# ML estimates (not simulated directly)

formula & method & remark & result \\
\hline
amorphous Hf2Lu2O7 on 4H-SiC & ML-r²SCAN with hybrid band edges & a learned potential made the glass; this method failed a lab check & band offset CBM(Hf$_{2}$Lu$_{2}$O$_{7}$) − CBM(4H-SiC) 0.6 eV \\
a-Sr$_{0.7}$Nb$_{0.3}$O$_{1.45}$/SiGe gate stack & ML-r²SCAN with hybrid band edges & a learned potential made the glass; this method failed a lab check & band offset CBM(Sr$_{0.7}$Nb$_{0.3}$O$_{1.45}$) − CBM(SiGe) 1.5 eV \\
amorphous La1O1.09N0.27 on InP & ML-r²SCAN with hybrid band edges & a learned potential made the glass; this method failed a lab check & band offset CBM(La$_{1}$O$_{1.09}$N$_{0.27}$) − CBM(InP) 1.6 eV \\
amorphous HfO2 on Ge & ML-r²SCAN with hybrid band edges & a learned potential made the glass; this method failed a lab check & band offset CBM(HfO$_{2}$) − CBM(Ge) 2.7 eV \\
a-B$_{0.6}$Zn$_{0.4}$O$_{0.79}$N$_{0.34}$/1L WSe$_{2}$ gate stack & ML-r²SCAN with hybrid band edges & a learned potential made the glass; this method failed a lab check & band offset CBM(B$_{0.6}$Zn$_{0.4}$O$_{0.79}$N$_{0.34}$) − CBM(WSe$_{2}$) 1.4 eV \\
a-Pr$_{0.7}$Y$_{0.3}$O$_{1.5}$/4H-SiC gate stack & ML-r²SCAN with hybrid band edges & a learned potential made the glass; this method failed a lab check; 4f levels left out & band offset CBM(Pr$_{0.7}$Y$_{0.3}$O$_{1.5}$) − CBM(4H-SiC) -0.2 eV \\
amorphous Y0.7Sr0.3O1.35 on Si & ML-r²SCAN with hybrid band edges & a learned potential made the glass; this method failed a lab check & band offset CBM(Y$_{0.7}$Sr$_{0.3}$O$_{1.35}$) − CBM(Si) 1.4 eV \\
a-Ga$_{0.8}$Y$_{0.2}$O$_{1.5}$/1L WSe$_{2}$ gate stack & ML-r²SCAN with hybrid band edges & a learned potential made the glass; this method failed a lab check & band offset CBM(Ga$_{0.8}$Y$_{0.2}$O$_{1.5}$) − CBM(WSe$_{2}$) 0.1 eV \\
amorphous B0.6Hf0.4O1.7 on 4H-SiC & ML-r²SCAN with hybrid band edges & a learned potential made the glass; this method failed a lab check & band offset CBM(B$_{0.6}$Hf$_{0.4}$O$_{1.7}$) − CBM(4H-SiC) 1.8 eV \\
a-Al$_{0.9}$Tm$_{0.1}$O$_{1.5}$/SiGe gate stack & ML-r²SCAN with hybrid band edges & a learned potential made the glass; this method failed a lab check; 4f levels left out & band offset CBM(Al$_{0.9}$Tm$_{0.1}$O$_{1.5}$) − CBM(SiGe) 2.1 eV \\
a-Mg$_{0.8}$Ba$_{0.2}$O/Si gate stack & ML-r²SCAN with hybrid band edges & a learned potential made the glass; this method failed a lab check & band offset CBM(Mg$_{0.8}$Ba$_{0.2}$O$_{1}$) − CBM(Si) 1.4 eV \\
a-Y$_{0.6}$Nb$_{0.4}$O$_{1.9}$/GaN gate stack & ML-r²SCAN with hybrid band edges & a learned potential made the glass; this method failed a lab check & band offset CBM(Y$_{0.6}$Nb$_{0.4}$O$_{1.9}$) − CBM(GaN) 1.1 eV \\
a-HfO$_{1.45}$As$_{0.36}$/1L WS$_{2}$ gate stack & ML-r²SCAN with hybrid band edges & a learned potential made the glass; this method failed a lab check & band offset CBM(Hf$_{1}$O$_{1.45}$As$_{0.36}$) − CBM(WS$_{2}$) 1.6 eV \\
amorphous Ti0.8Y0.2O1.9 on InGaP2 & ML-r²SCAN with hybrid band edges & a learned potential made the glass; this method failed a lab check & band offset CBM(Ti$_{0.8}$Y$_{0.2}$O$_{1.9}$) − CBM(InGaP$_{2}$) 0.8 eV \\
amorphous Ge0.9La0.1O1.95 on 4H-SiC & ML-r²SCAN with hybrid band edges & a learned potential made the glass; this method failed a lab check & band offset CBM(Ge$_{0.9}$La$_{0.1}$O$_{1.95}$) − CBM(4H-SiC) 0.1 eV \\
amorphous Y0.6La0.4O1.5 on 4H-SiC & ML-r²SCAN with hybrid band edges & a learned potential made the glass; this method failed a lab check & band offset CBM(Y$_{0.6}$La$_{0.4}$O$_{1.5}$) − CBM(4H-SiC) 0.0 eV \\
a-Ga$_{0.8}$Zn$_{0.2}$O$_{1.4}$/Si gate stack & ML-r²SCAN with hybrid band edges & a learned potential made the glass; this method failed a lab check & band offset CBM(Ga$_{0.8}$Zn$_{0.2}$O$_{1.4}$) − CBM(Si) -0.6 eV \\
amorphous Hf0.8Mg0.2O1.8 on 4H-SiC & ML-r²SCAN with hybrid band edges & a learned potential made the glass; this method failed a lab check & band offset CBM(Hf$_{0.8}$Mg$_{0.2}$O$_{1.8}$) − CBM(4H-SiC) 0.9 eV \\
amorphous Be0.6Hf0.4O1.4 on 4H-SiC & ML-r²SCAN with hybrid band edges & a learned potential made the glass; this method failed a lab check & band offset CBM(Be$_{0.6}$Hf$_{0.4}$O$_{1.4}$) − CBM(4H-SiC) 1.3 eV \\
a-Ho$_{0.6}$B$_{0.4}$O$_{1.5}$/4H-SiC gate stack & ML-r²SCAN with hybrid band edges & a learned potential made the glass; this method failed a lab check; 4f levels left out & band offset CBM(Ho$_{0.6}$B$_{0.4}$O$_{1.5}$) − CBM(4H-SiC) 1.0 eV \\
a-Ga$_{0.7}$Al$_{0.3}$O$_{1.5}$/4H-SiC gate stack & ML-r²SCAN with hybrid band edges & a learned potential made the glass; this method failed a lab check & band offset CBM(Ga$_{0.7}$Al$_{0.3}$O$_{1.5}$) − CBM(4H-SiC) -0.6 eV \\
amorphous Zr0.7Ti0.3O2 on monolayer WS2 & ML-r²SCAN with hybrid band edges & a learned potential made the glass; this method failed a lab check & band offset CBM(Zr$_{0.7}$Ti$_{0.3}$O$_{2}$) − CBM(WS$_{2}$) 0.9 eV \\
a-Mg$_{0.9}$Hf$_{0.1}$O$_{1.1}$/GaN gate stack & ML-r²SCAN with hybrid band edges & a learned potential made the glass; this method failed a lab check & band offset CBM(Mg$_{0.9}$Hf$_{0.1}$O$_{1.1}$) − CBM(GaN) 1.1 eV \\
a-Y$_{0.9}$Zr$_{0.1}$O$_{1.55}$/GaAs gate stack & ML-r²SCAN with hybrid band edges & a learned potential made the glass; this method failed a lab check & band offset CBM(Y$_{0.9}$Zr$_{0.1}$O$_{1.55}$) − CBM(GaAs) 1.8 eV \\
amorphous In0.7B0.3O1.5 on 4H-SiC & ML-r²SCAN with hybrid band edges & a learned potential made the glass; this method failed a lab check & band offset CBM(In$_{0.7}$B$_{0.3}$O$_{1.5}$) − CBM(4H-SiC) -1.7 eV \\
a-Sm$_{0.6}$Si$_{0.4}$O$_{1.24}$N$_{0.31}$/4H-SiC gate stack & ML-r²SCAN with hybrid band edges & a learned potential made the glass; this method failed a lab check; 4f levels left out & band offset CBM(Sm$_{0.6}$Si$_{0.4}$O$_{1.24}$N$_{0.31}$) − CBM(4H-SiC) 1.0 eV \\
amorphous Y0.9Ta0.1O1.6 on Si & ML-r²SCAN with hybrid band edges & a learned potential made the glass; this method failed a lab check & band offset CBM(Y$_{0.9}$Ta$_{0.1}$O$_{1.6}$) − CBM(Si) 1.6 eV \\
a-Sc$_{0.9}$Si$_{0.1}$O$_{1.55}$/Ge gate stack & ML-r²SCAN with hybrid band edges & a learned potential made the glass; this method failed a lab check & band offset CBM(Sc$_{0.9}$Si$_{0.1}$O$_{1.55}$) − CBM(Ge) 2.8 eV \\
a-La$_{0.9}$Ti$_{0.1}$O$_{0.94}$N$_{0.4}$/4H-SiC gate stack & ML-r²SCAN with hybrid band edges & a learned potential made the glass; this method failed a lab check & band offset CBM(La$_{0.9}$Ti$_{0.1}$O$_{0.94}$N$_{0.4}$) − CBM(4H-SiC) -0.3 eV \\
amorphous Al0.9Nb0.1O1.6 on 4H-SiC & ML-r²SCAN with hybrid band edges & a learned potential made the glass; this method failed a lab check & band offset CBM(Al$_{0.9}$Nb$_{0.1}$O$_{1.6}$) − CBM(4H-SiC) 0.7 eV \\
a-Nd$_{0.5}$Tb$_{0.5}$O$_{1.09}$N$_{0.27}$/GaN gate stack & ML-r²SCAN with hybrid band edges & a learned potential made the glass; this method failed a lab check; 4f levels left out & band offset CBM(Nd$_{0.5}$Tb$_{0.5}$O$_{1.09}$N$_{0.27}$) − CBM(GaN) 0.9 eV \\
a-Y$_{0.8}$Ta$_{0.2}$O$_{1.7}$/Ge gate stack & ML-r²SCAN with hybrid band edges & a learned potential made the glass; this method failed a lab check & band offset CBM(Y$_{0.8}$Ta$_{0.2}$O$_{1.7}$) − CBM(Ge) 2.5 eV \\